Surrogate-model predictions

1. antiferrodistortive SrTiO3, nearest-neighbor pair of nitrogen on the oxygen site and cadmium substituting for titanium: surrogate HSE06 binding energy associated with Cd_Ti(-2) + N_O(+5) → Cd_Ti–N_O(+3) 0.95 eV
2. wurtzite ZnO (space group P63mc), F on O's site next to Mo on Zn's site: estimated HSE06 association energy for F_O(+1) + Mo_Zn(+2) → F_O–Mo_Zn(+3) -1.27 eV
3. β-Ga2O3, complex of interstitial F and a F_i interstitial: ML-HSE06 binding energy (attraction positive) for F_i(0) + F_i(+1) → F_i–F_i(+1) 0.85 eV
4. c-In2O3, beryllium replacing an indium atom paired with an extra, interstitial fluorine atom: surrogate HSE06 binding energy (positive if they attract) (Be_In(-1) + F_i(-1) → Be_In–F_i(-2)) -0.22 eV
5. crystalline InGaZnO4, with Ga and Zn ordered in rows, Be on the Ga site paired with the Ga vacancy: ML-estimated HSE06 binding energy for Be_Ga(-1) + v_Ga(-3) → Be_Ga–v_Ga(-4) -1.02 eV
6. cubic BN, nearest-neighbour configuration of Nb occupying one B site and one Ni atom in place of a host B atom: surrogate HSE06 binding energy (positive if they attract) (Nb_B(+1) + Ni_B(-1) → Nb_B–Ni_B(0)) 1.56 eV
7. hexagonal La2O3 (space group P-3m1), complex of a Ta_La substitution and Y in place of one La atom: ML-estimated HSE06 binding energy of the pair in charge state 0 0.17 eV
8. wurtzite AlN, 1NN complex of a single Se atom replacing N with the H_i defect: surrogate HSE06 binding energy (positive if they attract) (between neutral defects) 3.84 eV
9. monoclinic HfO2, In on the Hf sublattice directly beside the As_O substitutional defect: ML-predicted HSE06 binding energy of the pair in charge state -2 0.17 eV
10. cubic Sc2O3 (space group Ia-3), nearest-neighbour configuration of interstitial Co and a vacant Sc site: ML-HSE06 binding energy (positive if they attract) (between neutral defects) 7.67 eV
11. wurtzite GaN, interstitial Cr next to interstitial O: ML-HSE06 stabilization energy of the pair in Cr_i(+1) + O_i(0) → Cr_i–O_i(+1) 1.2 eV
12. 2H-WSe2, Li occupying one W site and a single Nb atom replacing W side by side: ML-predicted HSE06 neutral binding energy 0.72 eV
13. diamond, B_C-Fe_i complex: ML-HSE06 fixed-charge binding energy (q = 0) 1.45 eV
14. orthorhombic Si2N2O, niobium on the silicon site next to a missing silicon atom: ML-estimated HSE06 equilibrium binding energy at the valence band's top 0.25 eV
15. 4H-SiC, hafnium substituting for carbon paired with a P_Si substitution: ML-predicted HSE06 defect-pair binding energy for Hf_C(+2) + P_Si(+1) → Hf_C–P_Si(+3) -0.11 eV
16. Si-I, Ag_Si-Na_i pair: estimated HSE06 binding energy (positive if they attract) (between neutral defects) 1.14 eV
17. ZB GaAs, nearest-neighbour pair of a single Na atom replacing Ga and Cl occupying one As site: ML-predicted HSE06 binding energy (positive if they attract) (Fermi level at mid-gap) 2.08 eV
18. SiGe, ordered as zinc blende (the real alloy is random), As on the Si sublattice paired with Bi at a site normally held by Si at nearest-neighbour distance: estimated HSE06 charge-conserving binding energy for As_Si(+1) + Bi_Si(-1) → As_Si–Bi_Si(0) 0.32 eV
19. cubic Y2O3 (space group Ia-3), C-on-O substitution as a nearest neighbour of P occupying one O site: ML-HSE06 complex binding energy, C_O(-2) + P_O(-1) → C_O–P_O(-3) -0.25 eV
20. low quartz (SiO2), interstitial F next to interstitial O: surrogate HSE06 binding energy of the neutral pair 1.91 eV
21. molybdenite (MoS2) (space group P63/mmc), C on Mo's site next to interstitial K: ML-HSE06 binding energy of the neutral pair 1.92 eV
22. fluorite CaF2, K_i defect paired with the Sb_Ca substitutional defect at nearest-neighbour distance: surrogate HSE06 binding energy when E_F lies at mid-gap -0.21 eV
23. monoclinic ZrO2, extra C atom between lattice sites as a nearest neighbour of a single Nb atom replacing Zr: ML-HSE06 binding energy (attraction positive) for Nb_Zr(-1) + C_i(-2) → Nb_Zr–C_i(-3) 0.14 eV
24. 2H-WS2 (space group P63/mmc), single Ga atom replacing W next to a single Ge atom replacing W: estimated HSE06 pair binding energy at total charge -2 -0.17 eV